Surrogate-model predictions:

Q: What does ML-DFT (r2SCAN) give for the (1 0 1) surface plane of B (boron) (No. 96) (from the bulk band edges)?
A: The ionisation energy is 5.3 eV.

Q: What does ML-DFT (r2SCAN) give for the (2 1 0) surface plane of ZnS₂ (zinc disulfide) (No. 205) (from the bulk band edges)?
A: The ionisation energy is 5.5 eV.

Q: What does ML-r2SCAN+rVV10 give for the (1 1 0) surface plane of KAuCl₄ (potassium tetrachloroaurate) (No. 15) (from the bulk band edges)?
A: The ionisation energy is 7.1 eV.

Q: What does ML-hybrid DFT (HSE06) give for the (010) surface of Rb2LiLa(CoO3)2 (P21/c) (from the bulk band edges)?
A: The ionisation energy is 5.1 eV.

Q: What does ML-r2SCAN+rVV10 give for the (001) surface of KHgAsSe3 (C2/c) (from the bulk band edges)?
A: The ionisation energy is 5.0 eV.

Task: estimate the ML-hybrid DFT (HSE06) result for a MgZn₂S₃(0 1 0) slab (No. 36) (from the bulk band edges).
Answer: ionisation energy 7.0 eV

Q: What does ML-DFT (r2SCAN) give for the (0 0 1) surface plane of InOF (indium oxyfluoride) (No. 129) (from the bulk band edges)?
A: The ionisation energy is 8.4 eV.

Q: What does ML-r2SCAN+rVV10 give for an ordered GeSe₀.₅S₀.₅(0001) slab (No. 156) (from the bulk band edges)?
A: The ionisation energy is 4.6 eV.

Q: What does ML-DFT (r2SCAN) give for the (011) surface of LiBa2AlO4 (P21/m) (from the bulk band edges)?
A: The ionisation energy is 4.0 eV.

Q: What does ML-r2SCAN+rVV10 give for a Sr₅Sb₂OS(1 1 0) slab (No. 123) (from the bulk band edges)?
A: The ionisation energy is 2.3 eV.

Task: estimate the ML-DFT (r2SCAN) result for an Yb₂Cd₃Sb₃H₂(0 0 1) slab (No. 51) (from the bulk band edges).
Answer: ionisation energy 3.6 eV

Task: estimate the ML-DFT (r2SCAN) result for the (001) surface of AcH3 (C2/m) (from the bulk band edges).
Answer: ionisation energy 4.2 eV

Task: estimate the ML-hybrid DFT (HSE06) result for the (010) surface of BeZn2P6 (Pna21) (from the bulk band edges).
Answer: ionisation energy 5.4 eV

Task: estimate the ML-hybrid DFT (HSE06) result for a RbAcS₂(10-11) slab (No. 166) (from the bulk band edges).
Answer: ionisation energy 5.1 eV

Q: What does ML-hybrid DFT (HSE06) give for a Mg₂AlCo₂RhO₈(1 0 1) slab (No. 74) (from the bulk band edges)?
A: The ionisation energy is 4.5 eV.

Q: What does ML-r2SCAN+U give for a SrNbVO₆(0 1 -1) slab (No. 2) (from the bulk band edges)?
A: The ionisation energy is 7.7 eV.